Properties predicted by machine learning for known or invented materials (not simulated directly):

ML-DFT (r2SCAN) predicts that TiTaNi14 (space group P4/mmm) has a free-carrier plasma frequency of 2.8 eV.
ML-r2SCAN+rVV10 with HSE06 band edges gives Pm-3m KMgF3(110) on Fd-3m Ge(110), fit 4 a valence band offset Ev(KMgF₃) − Ev(Ge) of -6.9 eV.
ML-r2SCAN+rVV10 gives amorphous silicon titanium oxynitride (Ti/(Si+Ti) = 0.15, N/(N+O) = 0.23) (remark: a learned potential made the glass) a dens. of 2.6 g cm⁻³.
ML-DFT (r2SCAN) gives ScRu₆P₄ (scandium ruthenium phosphide) (space group P6̄m2) a formation energy from the elements of -0.8 eV atom⁻¹.
ML-r2SCAN+rVV10 with HSE06 band edges gives cubic Ni(100)/cubic BaSe(100) (remark: this method failed a lab check) an electron Schottky barrier of 0.3 eV.
ML-r2SCAN+rVV10 gives a rhombohedral GaBO₃(101̄1)/tetragonal Ba₃In₂O₆(001) stack, fit 2 (remark: this method failed a lab check) a work per unit area to separate the interface into two free surfaces of 1.0 J/m².
ML-DFT (r2SCAN) predicts that TiB4 (space group P4/mbm) has an αV/3 at 300 K of 6 ×10⁻⁶ K⁻¹.
ML-DFT (r2SCAN) predicts that amorphous Ti70Si30 oxynitride with 8% N (remark: a learned potential made the glass) has a predicted gap with tail states of 2.4 eV.
ML-r2SCAN+rVV10 predicts that the (010) surface of Ge2BrF3 (space group P212121) has a valence band maximum below the vacuum level of 6.9 eV.
an ML model of the study of adsorption in HSE06 (starting from r2SCAN's structures) predicts that the (01-18) surface of Zr4IrN3 (space group R-3m) has a ΔE_ads(NH₃) at the HSE06 level of -0.9 eV.
ML-r2SCAN+rVV10 gives a (011̄1)-oriented intermetallic Pd₂Co₃ surface (space group P3̄m1) a surface energy γ of 2.1 J/m².
an ML model of a learned potential gives amorphous As29Ga8Te57S6 a dens. of 5.3 g cm⁻³.